Estimates, from a fitted model

For each compound: ML-estimated optical dielectric constant; ML-estimated bandgap [eV]
NbOP | 12.0, 1.05
BeCl4K2 | 2.46, 7.68
Nd3Mg0.15Zn0.35GeSe7 | 7.4, 1.85
Al0.9In0.1As0.533Sb0.467 | 9.4, 1.59
TlAlS2 | 6.0, 2.74
IrMg2O4 | 5.7, 0.94
Se0.96S0.04 | 8.4, 1.92
CdCr2Te4 | 10.4, 0.68
Ag2Bi3SbS8 | 12.3, 0.99
Rb3MnSb3Te7 | 10.8, 0.63
NaBr0.97F0.03 | 2.57, 7.00
AgBr15IP3 | 4.48, 2.36
Cs3F9S | 1.88, 6.40
Pb0.71Sr0.29Se | 12.9, 1.08
FeS1.8624Se0.0576 | 14.3, 1.05
Lu2Te3 | 9.1, 1.22
InO3Sc | 3.97, 4.06
triclinic BaCr2O14V4 [P-1] | 4.24, 1.67
Bi2FeS4 | 11.2, 0.65
rhombohedral As2Ge2S4Se [R-3m] | 10.2, 1.84
Pt0.94Co0.06Sb2 | 31.8, 0.17
Mo3Na2O12Ti | 3.99, 3.20
Ca2MgP2 | 6.7, 2.07
TbNd6Ta3O18 | 4.40, 4.25
Ho0.92Dy0.08I3 | 4.30, 3.43
Te0.03Se0.97F6 | 1.94, 6.31
NiPdF6 | 3.14, 2.63
In0.09Ga0.91N | 5.2, 2.94
orthorhombic Co3Se4Tl2 [Ibam] | 10.9, 0.86
AlAuNa2O4 | 3.57, 2.38
Ge5S6Sr | 9.4, 1.81
Fe0.9Co0.1AsTe | 23.1, 0.30